Calculated results with some random noise added

We ran approximate r²SCAN on Cl migration by the vacancy mechanism in Al2O3 in C2/m (θ-phase, on O's site, paired with a vacancy of O, charge +1) (remark: At the highest saddle the closed shell isn't the lowest electronic state) and found that its migration energy (Em) parallel to [0 1 0] is 4.45 eV.
When the B–N complex (B(Ga)–Nᵢ) in wurtzite GaN is calculated with approximate HSE06, the pair binding energy (B(Ga) (q = +1) + Nᵢ (q = +2) → (B(Ga)–Nᵢ) (q = +3), positive means attraction) is 1.75 eV.
We ran approximate HSE06 on the Y–vacancy complex (YGe–VO) in alpha-quartz GeO₂ in P3₁21, #152 (remark: a lower state of Y_Ge–v_O(+2) may be missing; Y_Ge can rearrange into a lower defect) and found that its pair binding energy (Y(Ge) (q = 0) + V(O) (q = +2) → (Y(Ge)–V(O)) (q = +2), positive means attraction) is 2.07 eV.
When C diffusing interstitially in bcc W in Im3̄m, #229 is calculated with approximate r²SCAN, the barrier to long-range migration in three dimensions is 1.84 eV.
When S diffusing interstitially in monoclinic HfO₂ in P2₁/c, #14 (doubly positive) is calculated with approximate HSE06, the migration barrier within the (1 0 0) plane is 2.26 eV.
We ran approximate HSE06 on the Ga–Sr complex (GaHf–SrHf) in ordered Hf₀.₅Zr₀.₅O₂ in Pc, #7 (chemically ordered alloy) (remark: the host may rearrange around Ga_Hf–Sr_Hf(-1)) and found that its (-1/-3) CTL above the VBM is 1.79 eV.
We ran approximate HSE06 on the F–H complex (F(O)–Hᵢ) in bixbyite In₂O₃ and found that its pair binding energy (Fermi level at the host's own trapped hole's level, positive means attraction) is -0.05 eV.
We ran approximate HSE06 on the C–vacancy complex (CB–VB) in c-BN (remark: v_B(-3) may not be converged) and found that its pair binding energy (C(B) (q = +1) + V(B) (q = -3) → (C(B)–V(B)) (q = -2), positive means attraction) is 2.84 eV.